This document contains no calculations or measurements, only machine-learned estimates of what each named method would give. Some random noise has been added.

The ML-r²SCAN value of the segregation energy (negative when the best interface site is more stable than a site inside the semiconductor) for a single nitrogen interstitial in the interfacial region of Yb/Si(111) (remark: an idealized interface) is -2.4 eV.
The ML-HSE number for the binding energy for neutral defects (energy released on pairing) of the Hf_i–Ge_Ga pair in zinc-blende GaSb is 0.0 eV.
Note on the Pt_Si-Nb_i associate in zinc-blende SiGe (chemically ordered alloy): E_b (energy cost of separating the pair) for neutral defects with ML-HSE is 1.74 eV.
In ML-r2SCAN+rVV10, the work of separation (relaxed, with the impurity staying on whichever surface gives the lower energy) associated with the W(110)/δ-MoN-structured MoN(101̄1) interface with a sheet density of 3.5e14 titanium atoms per cm² (remark: this method has passed no lab check, and failed one on pairs that react) is about 4.84 J/m².
For an extra vanadium atom between lattice sites sitting between the Hf film and the Si(110) surface (remark: an idealized interface), ML-r²SCAN gives the segregation energy (dopant energy at the best interface site minus that inside the semiconductor) as about -2.99 eV.
The ML-r²SCAN result for the relaxed work of separation (impurity left on the energetically preferred surface) of Pt-terminated delafossite-structured PtCoO₂(0001) covered first with an amount of chlorine equivalent to 0.43 ML and then with Ir(111) (remark: not checked against measurements) is 0.4 J/m².
Checked the ML-r²SCAN segregation energy per dopant atom for substitutional magnesium at the plane of contact between NiSi and Ge(001) (remark: an idealized interface) and got -2.5 eV.
Using ML-r²SCAN, we find that the bulk-to-interface transfer energy (dopant energy at the best interface site minus that in the semiconductor) for magnesium on a host lattice site at the boundary between SiGe(001) and a film of YGe (remark: an idealized interface) is about -0.8 eV.
Using ML-r²SCAN, we find that the interface segregation energy (lowest-energy interface site minus semiconductor bulk site) for an interface between NbSi₂ and SiGe(110) containing substitutional antimony on the Si site (remark: an idealized interface) is about -1.2 eV.
For the Ru(0001)/delafossite-structured PdCoO₂(011̄2) interface with 13.1 atoms of sulfur per square nanometre (remark: not checked against measurements), we find the ML-r²SCAN relaxed film-substrate work of separation to be 0.3 J/m².
When S-terminated 211 MAX-structured Ti₂SC(0001) covered first with 11.3 atoms of oxygen per square nanometre and then with W(110) (remark: this method has passed no lab check, and failed one on pairs that react) is treated with ML-r2SCAN+rVV10, the work of separation after relaxation is 0.4 J/m².
What does ML-r²SCAN give for the segregation energy of tellurium on a host lattice site at the interface of SiGe(001) with an overlayer of RhSi (remark: an idealized interface)? about -1.72 eV.
The ML-HSE functional places the binding energy (positive if they attract) (between neutral defects) for the vacancy-indium pair (V(Ti)–In(Sr)) in tetragonal strontium titanium oxide (I4/mcm, #140) at 3.5 eV.
In this work, the binding energy (energy released on pairing) for neutral defects for an Ag–Au defect pair (Ag_{Ga}–Au_{i}) in GaAs at the ML-HSE level is 0.85 eV.
If you need the pair binding energy for neutral pair from neutral constituents (isolated defects minus complex) for the Cu_i–F_O pair in ceria (CeO2), ML-HSE gives 0.2 eV.
Going by ML-HSE, the association energy (positive if bound) for neutral defects for a substitutional platinum impurity paired with a substitutional chlorine impurity in diamond cubic Si (Fd-3m) should be 1.7 eV.
